# Machine-learning estimates for materials that may not exist (not calculations)

AgInSn2O6 in C2/c was studied in an ML model of an optimally tuned hybrid with spin-orbit coupling, where its estimated band gap equals 2.53 eV.

Within ML-r²SCAN, the (0001) surface of Rb5AgSb2 in R-3m is found to have an ionization energy of 2.16 eV.